Estimates from a network trained on simulations (not first-principles results):

ML-r2SCAN+rVV10 run on Ti3AlC(100)/Ta5Ge3(110) interface (remark: this method failed a lab check) finished: work of separation = 4.09 J/m²
ML-r2SCAN+rVV10 with HSE06 band edges run on Sn(100) deposited on KLaS2(0001) (remark: this method failed a lab check) finished: electron barrier = 2.96 eV
ML-r2SCAN+rVV10 run on InOCl (Pca2_1), (010) face finished: ionization potential = 8.09 eV
ML-HSE06 run on CaNbTlWO7 (Pmmn) finished: estimated band gap = 3.30 eV
ML-r²SCAN run on HfC contact on Si(100) finished: interface energy = 1.46 J/m²
ML-r²SCAN run on CoIn3 (C2/m) finished: bulk modulus = 68 GPa
ML-r²SCAN run on CaNi (Cmcm), (110) surface finished: work function = 2.40 eV
ML-HSE06 run on KYTe2 (R-3m), N_Te center (remark: further charges may be stable) finished: transition level above valence band (0/-1) = 0.14 eV
ML-RPBE run on Ni6Pd8In (Fmmm), (100) surface finished: adsorption energy of OH by RPBE = 0.22 eV
ML-G0W0 with spin-orbit coupling run on TiGe4O10 (Pnnm) finished: estimated band gap = 4.28 eV
ML-r2SCAN+rVV10 run on Be8Hg2Te5O5 (Pbcm), (210) surface finished: surface energy = 0.52 J/m²
ML-r2SCAN+rVV10 run on Rb2WOF4 (Cmcm), (111) face finished: ionization potential = 3.00 eV